Estimated by a model fitted to DFT

crystal	theory	remark	work of separation [J/m²]
film of Zr5Si3(0001) on ErAs(100)	surrogate r²SCAN+rVV10	-	2.02
film of HfRu(100) on GeS(100)	surrogate r²SCAN+rVV10	this method failed a lab check: work of separation	2.68
film of TiTc(111) on TeO2(110)	surrogate r²SCAN+rVV10	this method failed a lab check: work of separation	4.72
film of Cu2CdSnTe4(101) on SnNb2O6(100)	surrogate r²SCAN+rVV10	-	0.45
film of NiS(11-20) on Pd2B(010)	surrogate r²SCAN+rVV10	-	1.44
film of NiB(010) on CaO2(001)	surrogate r²SCAN+rVV10	this method failed a lab check: work of separation	0.77
film of Zn(0001) on Zr(10-10)	surrogate r²SCAN+rVV10	-	2.87
Cu(001) coating on Al-ended Ta2AlC(0001)	surrogate r²SCAN+rVV10	this method has passed no lab check, and failed one on pairs that react	3.57
film of YPt3(111) on PdTe(0001)	surrogate r²SCAN+rVV10	-	2.35
film of NiSi(001) on NbGe2(10-11)	surrogate r²SCAN+rVV10	-	2.98
film of SmRh(100) on V(100)	surrogate r²SCAN+rVV10	-	5.06
AgMg(110) coating on WO2(111)	surrogate r²SCAN+rVV10	this method has passed no lab check, and failed one on pairs that react	1.49
Fm-3m K2Pt(111) on P-31m SrSb2O6(11-20)	surrogate r²SCAN+rVV10	-	1.1
film of LiZn(100) on Mg(0001)	surrogate r²SCAN+rVV10	-	1.39
film of cubic ZrO2(111) on Ca4P2O(001)	surrogate r²SCAN+rVV10	-	0.84
film of Rh(110) on K3Bi(0001)	surrogate r²SCAN+rVV10	this method failed a lab check: work of separation	1.52